These calculated values have been blurred a little, so none is exact.

Within the approximate r²SCAN+rVV10 with HSE06 band edges approximation, the valence offset (film less substrate) for an Ia-3 La2O3(110)/Fm-3m GeTe(110) heterostructure takes the value about -3.33 eV.
Our approximate r²SCAN+rVV10 with HSE06 band edges estimate of the valence offset (film less substrate) for P21/c La2SiO5(100) on C2/c LuNbO4(010) is about 0.76 eV.
Approximate r²SCAN+rVV10 with HSE06 band edges predicts the valence offset (film less substrate) for a Fddd Sc2S3(001)/Fd-3m ZnAl2S4(110) heterostructure to be 0.88 eV.
Going by approximate r²SCAN+rVV10 with HSE06 band edges, the valence offset (film less substrate) for a P-4m2 InGaP2(112) [zincblende (110)]/Cmcm InI(111) heterostructure should be -0.51 eV.
This section concerns a P4/nmm LaSF(001)/F-43m GaN(100) heterostructure, whose valence offset (film less substrate) in approximate r²SCAN+rVV10 with HSE06 band edges is about 0.11 eV.
With exchange and correlation described by approximate r²SCAN+rVV10 with HSE06 band edges, the valence offset (film less substrate) for P42/mbc PdSe(100) on R-3m GaGeTe(0001) is -0.1 eV.
In this work, the valence offset (film less substrate) for a Fm-3m PbTe(100)/P6222 CrSi2(10-10) heterostructure at the approximate r²SCAN+rVV10 with HSE06 band edges level is about -0.18 eV.
Approximate r²SCAN+rVV10 with HSE06 band edges | a P-1 Mg2V2O7(001)/Fm-3m PbSe(110) heterostructure | valence offset (film less substrate) | -3.4 eV
At the approximate r²SCAN+rVV10 with HSE06 band edges level, the valence offset (film less substrate) for F-43m BeSe(110) on Pnma BaCu2S2(001) is about -0.9 eV.
The valence offset (film less substrate) that approximate r²SCAN+rVV10 with HSE06 band edges assigns to a P-3m1 SrMg2Bi2(0001)/I-42d MgGeAs2(110) heterostructure is 0.59 eV.
Note on I41/amd ZrSiO4(100) on P63/mmc MoSe2(0001): valence offset (film less substrate) with approximate r²SCAN+rVV10 with HSE06 band edges is about -3.24 eV.
Based on approximate r²SCAN+rVV10 with HSE06 band edges, the valence offset (film less substrate) for a R-3m CdCN2(01-12)/P-3m1 Ge2Sb2Te5(0001) heterostructure is estimated at -0.8 eV.
Modelling a F-43m BN(110)/Pbcn CaB2O4(101) heterostructure with approximate r²SCAN+rVV10 with HSE06 band edges, one finds that the valence offset (film less substrate) is 1.34 eV.
Evaluating the valence offset (film less substrate) for a Pnma GeSe(001)/Pm-3m LaAlO3(110) heterostructure with approximate r²SCAN+rVV10 with HSE06 band edges gives 3.1 eV.
What does approximate r²SCAN+rVV10 with HSE06 band edges give for the valence offset (film less substrate) of a Pa-3 MgTe2(100)/I4/mmm CaO2(001) heterostructure? 1.31 eV.
The table lists the approximate r²SCAN+rVV10 with HSE06 band edges valence offset (film less substrate) for a R-3m Bi2Te2Se(0001)/P4/nmm WO3(001) heterostructure as 1.34 eV.
Q: What is the approximate r²SCAN+rVV10 with HSE06 band edges valence offset (film less substrate) for a C2/c GdNbO4(22-1)/Fm-3m Na2O(111) heterostructure (remark: 4f levels left out)? A: -1.4 eV.
If approximate r²SCAN+rVV10 with HSE06 band edges is used for a R3m BaTiO3(11-20)/I41/a BaAu2O4(110) heterostructure, the resulting valence offset (film less substrate) is 0.3 eV.
